ML-r2SCAN predicts that amorphous Pb19.1Ta17.6O63.2 (remark: a learned potential made the glass) has a zero-frequency dielectric constant of 21.7.
ML-r2SCAN gives amorphous In77Mg23 oxide (remark: a learned potential made the glass) a zero-frequency dielectric constant of 14.8.
ML-r2SCAN predicts that a triclinic RbTeON4H(001) slab in P-1, #2 (from the bulk band edges) has an IP of 4.91 eV.
ML-r2SCAN gives the Ga2AsSb(001)/V2B3 interface an areal energy density of the interface of 1.86 J/m^2.
ML-PBEsol+U gives Pt2SnO6 in Pnnm (remark: without LO-TO splitting) a highest-frequency Γ mode without LO–TO splitting of 718 cm^-1.
an ML model of the study of adsorption in HSE06 (starting from r²SCAN's structures) gives a tetragonal ordered Mg0.5Cd0.5SiAs2(100) slab in I-4, #82 a HSE06 adsorption energy of S of -1.25 eV.
an ML model of a dielectric-dependent hybrid with spin–orbit coupling predicts that the β-Ga2O3/β-(In0.25Ga0.75)2O3 heterojunction, strained to β-Ga2O3 (001) (remark: this method failed a lab check) has an E_v(first layer) - E_v(second layer) of -0.12 eV.
ML-r2SCAN predicts that orthorhombic CaGe6N8 in Imm2, #44 has a m_e* of 0.96 mₑ.
ML-r²SCAN+U predicts that trigonal Sr4Al3Cu2O11 in P-3m1, #164 has a heat of formation of -2.73 eV atom⁻¹.
ML-r2SCAN gives a cubic MgZrOsSn(110) slab in F-43m, #216 (from the bulk band edges) an IP of 3.95 eV.
ML-r2SCAN gives trigonal La13Ga3Ag4Pd10Au in P-31m, #162 a bulk modulus B_0 of 68 GPa.
ML-r²SCAN+rVV10 gives CuScSe2 in P63/mmc a heat of formation of -1.23 eV atom⁻¹.